Compound; Space group; Method; Result
non-crystalline GeAsSbSeS (atomic ratio Ge:As:Sb:Se:S = 10:21:5:39:25); -; an ML model of a learned potential; density 3.8 g/cm³
Sc4CuAl2Ga; R-3m, no. 166; ML-DFT (r2SCAN); bulk modulus 86 GPa